Machine-learning estimates, not calculations

Hf0.5Zr0.5O2 in hafnia's polar orthorhombic form, with Hf and Zr in alternate (001) planes, complex of Cu on the Hf site and substitutional Mg on the Hf sublattice
functional: estimated HSE06
energy released by the reaction Cu_Hf(-1) + Mg_Hf(-1) → Cu_Hf–Mg_Hf(-2): 0.97 eV

rock-salt MgO, one Cr atom in an interstitial position paired with a vacancy left by a missing Mg atom at nearest-neighbour distance
functional: estimated HSE06
Fermi-level-dependent binding energy at the valence band's top: 2.43 eV

BN (F-43m), nearest-neighbor pair of zinc substituting for boron and hafnium on the boron site
functional: ML-HSE06
binding energy with the Fermi level at the conduction band's bottom: 0.02 eV

wurtzite ZnO, nearest-neighbor pair of tellurium on the oxygen site and substitutional magnesium on the zinc sublattice
functional: ML-estimated HSE06
binding energy (positive if they attract) (Mg_Zn(0) + Te_O(+2) → Mg_Zn–Te_O(+2)): 0.08 eV

Si2N2O (Cmc21), Ge_Si-C_i pair
functional: surrogate HSE06
remark: shallow levels aren't counted
ε(0/-1) referenced to the valence band edge: 4.21 eV

monoclinic ZrO2, tungsten at a zirconium site paired with an extra, interstitial sodium atom
functional: ML-HSE06
remark: shallow levels aren't counted
transition level above valence band (+1/0): 4.51 eV

crystalline InGaZnO4, with Ga and Zn ordered in rows, Ag on Zn's site next to Ba on In's site
functional: surrogate HSE06
binding energy (attraction positive) for Ag_Zn(0) + Ba_In(0) → Ag_Zn–Ba_In(0): 0.23 eV

zircon-type ZrSiO4, Sn at a Si site beside Se in place of one O atom
functional: ML-HSE06
binding energy of the +3 complex: 0.71 eV

cubic Y2O3 (Ia-3), Li occupying one Y site immediately neighbouring Ca occupying one Y site
functional: estimated HSE06
complex binding energy for total charge +1: 0.99 eV

rutile GeO2, Na on Ge's site next to W on Ge's site
functional: surrogate HSE06
binding energy (positive if they attract) (Na_Ge(-2) + W_Ge(+2) → Na_Ge–W_Ge(0)): 2.25 eV

germanium, Cr_Ge with a neighbouring V_Ge carrying total charge +3
functional: estimated HSE06
migration energy: 1.48 eV

YOF (yttrium oxide fluoride) (R-3m), vanadium interstitial migration, rhombohedral, q=0
functional: ML-estimated DFT (r2SCAN)
migration barrier: 2.06 eV

β-Ga2O3 (C2/m), Ni_i interstitial beside Al replacing a Ga atom
functional: ML-estimated HSE06
remark: shallow levels aren't counted
+1/0 level relative to the VBM: 3.28 eV

wurtzite GaN, complex of a Be atom at an interstitial site and a Cr_i interstitial
functional: ML-predicted HSE06
remark: shallow levels aren't counted
(+4/+3) level measured from the valence band maximum: 0.92 eV

CaF2, Sn(i) in charge state 0, fluorite-type
functional: ML-predicted r2SCAN
migration barrier: 0.78 eV

GaAs (F-43m), O interstitial [-2], zinc-blende
functional: surrogate r2SCAN
activation energy for migration: 1.74 eV